ML estimates for real and hypothetical materials (not simulated directly)

ML-r2SCAN+rVV10 run on orthorhombic Cs2MnTe2 in Ibam, (110) surface, from the bulk band edges finished: valence band maximum below the vacuum level = 2.83 eV
ML-DFT (r2SCAN) run on monoclinic CaZnGe2O6 in C2/c, (22-1) surface, from the bulk band edges finished: valence band maximum below the vacuum level = 7.48 eV
ML-r2SCAN+rVV10 run on monoclinic C14H8S4 in Cc, (111) surface, from the bulk band edges finished: valence band maximum below the vacuum level = 5.23 eV
ML-hybrid DFT (HSE06) run on monoclinic ZnSiO3 in P21, (10-3) surface, from the bulk band edges finished: valence band maximum below the vacuum level = 8.94 eV
ML-DFT (r2SCAN) run on orthorhombic La3AlS6 in Cmc21, (100) surface, from the bulk band edges finished: valence band maximum below the vacuum level = 5.11 eV
ML-hybrid DFT (HSE06) run on monoclinic DyHf2FeSiO9 in C2, (001) surface, from the bulk band edges (remark: 4f levels left out) finished: valence band maximum below the vacuum level = 7.96 eV
ML-r2SCAN+U+rVV10 run on rhombohedral CrSb3(PO4)6 in R3, (10-14) surface, from the bulk band edges finished: valence band maximum below the vacuum level = 8.27 eV
ML-DFT (r2SCAN) run on fluorite CaF2, (110) surface, from the bulk band edges finished: valence band maximum below the vacuum level = 7.81 eV
ML-hybrid DFT (HSE06) run on K4W2O6S2·3H2O in C2/c, (110) surface, from the bulk band edges finished: valence band maximum below the vacuum level = 6.61 eV
ML-hybrid DFT (HSE06) run on triclinic C20H26MnTc4O12S2 in P-1, (011) surface, from the bulk band edges finished: valence band maximum below the vacuum level = 5.80 eV
ML-DFT (r2SCAN) run on Cs2MgSn in P63/mmc, (0001) surface, from the bulk band edges finished: valence band maximum below the vacuum level = 1.72 eV
ML-DFT (r2SCAN) run on rhombohedral KLaO2 in R-3m, (10-14) surface, from the bulk band edges finished: valence band maximum below the vacuum level = 4.03 eV
ML-DFT (r2SCAN) run on trigonal BaSb2O6 in P-31m, (0001) surface, from the bulk band edges finished: valence band maximum below the vacuum level = 4.81 eV
ML-DFT (r2SCAN) run on rhombohedral VCrH2O4 in R3m, (11-23) surface, from the bulk band edges finished: valence band maximum below the vacuum level = 4.82 eV
ML-r2SCAN+rVV10 run on monoclinic NaCrP2S6 in P2/c, (010) surface, from the bulk band edges finished: valence band maximum below the vacuum level = 6.23 eV
ML-hybrid DFT (HSE06) run on tetragonal ZnCH2 in I-42d, (310) surface, from the bulk band edges finished: valence band maximum below the vacuum level = 6.05 eV
ML-hybrid DFT (HSE06) run on orthorhombic Sr2NiO3 in Immm, (010) surface, from the bulk band edges finished: valence band maximum below the vacuum level = 4.33 eV
ML-hybrid DFT (HSE06) run on triclinic C8H7N3O4 in P-1, (111) surface, from the bulk band edges finished: valence band maximum below the vacuum level = 6.71 eV
ML-hybrid DFT (HSE06) run on CuNiF4 in P21/c, (001) surface, from the bulk band edges finished: valence band maximum below the vacuum level = 8.73 eV
ML-DFT (r2SCAN) run on hexagonal Ba4CuAsS3 in P63/mmc, (10-12) surface, from the bulk band edges finished: valence band maximum below the vacuum level = 2.37 eV
ML-hybrid DFT (HSE06) run on monoclinic SrVO2(AsO4) in P21/c, (010) surface, from the bulk band edges finished: valence band maximum below the vacuum level = 8.23 eV
ML-r2SCAN+rVV10 run on cubic Al5In4B7Sb9As7 in F-43m, (100) surface, from the bulk band edges finished: valence band maximum below the vacuum level = 4.77 eV
ML-hybrid DFT (HSE06) run on AcLa3Mo3WO18 in P21, (001) surface, from the bulk band edges finished: valence band maximum below the vacuum level = 8.91 eV
ML-DFT (r2SCAN) run on orthorhombic Al2RuO5 in Pnnm, (112) surface, from the bulk band edges finished: valence band maximum below the vacuum level = 6.23 eV
ML-hybrid DFT (HSE06) run on tetragonal BiOCl in P4/ncc, (101) surface, from the bulk band edges finished: valence band maximum below the vacuum level = 7.45 eV
ML-r2SCAN+U run on monoclinic FeSn2O2(PO4)2 in P21/c, (100) surface, from the bulk band edges finished: valence band maximum below the vacuum level = 6.46 eV
ML-hybrid DFT (HSE06) run on tetragonal K2CdSnO4 in I-4, (102) surface, from the bulk band edges finished: valence band maximum below the vacuum level = 5.68 eV
ML-hybrid DFT (HSE06) run on HfPoSe4 in P2/m, (10-1) surface, from the bulk band edges finished: valence band maximum below the vacuum level = 5.66 eV
ML-DFT (r2SCAN) run on Ag2SiS3 in Cc, (010) surface, from the bulk band edges finished: valence band maximum below the vacuum level = 5.94 eV
ML-hybrid DFT (HSE06) run on TlNiF3 in R-3m, (01-12) surface, from the bulk band edges finished: valence band maximum below the vacuum level = 6.95 eV
ML-DFT (r2SCAN) run on tetragonal Na12Br2Cl4O3 in P-42c, (100) surface, from the bulk band edges finished: valence band maximum below the vacuum level = 4.15 eV
ML-hybrid DFT (HSE06) run on tetragonal NdZnAsS in P4/nmm, (112) surface, from the bulk band edges (remark: 4f levels left out) finished: valence band maximum below the vacuum level = 4.40 eV